Estimated by a model fitted to DFT

Compound, Symmetry, System, Functional, Remark, Result
CaF2, Fm-3m, P on F's site next to Sn on Ca's site, ML-estimated HSE, shallow levels aren't counted, (6+/4+) CTL above the VBM 2.24 eV
4H-SiC, -, Bi_{C}-Si_{C} complex, ML-HSE, shallow levels aren't counted, (3+/2+) CTL above the VBM 0.14 eV
wurtzite GaN, "P6_3mc, no. 186", Cd_{Ga}-Zr_{Ga} complex, ML-HSE, shallow levels aren't counted, (1+/0) CTL above the VBM 0.07 eV
sinoite (Si2N2O), -, In_{Si}-C_{i} complex, surrogate HSE, shallow levels aren't counted, (1+/0) CTL above the VBM 2 eV
monoclinic HfO2, P21/c, P on Hf's site next to Y on Hf's site, ML-estimated HSE, shallow levels aren't counted, (0/2-) CTL above the VBM 4.3 eV
α-quartz SiO2, P3221, Fe on Si's site next to interstitial F, ML-HSE, shallow levels aren't counted, (1-/2-) CTL above the VBM 4.19 eV
InGaZnO4, P2/m, "S on O's site next to a vacancy of In, an ordered alloy", ML-predicted HSE, shallow levels aren't counted, (0/1-) CTL above the VBM 2.11 eV
HfZrO4, "Pc, no. 7", "Li_{Hf}-Re_{Hf} complex, ordered alloy phase", surrogate HSE, shallow levels aren't counted, (3+/2+) CTL above the VBM 0.73 eV